Learned estimates of DFT results for known or invented materials (not first-principles results):

| Crystal | Symmetry | Method | Formation energy [eV per atom] |
|---|---|---|---|
| monoclinic Ti2W3Zn | C2/m | ML-r2SCAN | -0.05 |
| hexagonal Tl3SbO4 | P63 | ML-r2SCAN | -1.14 |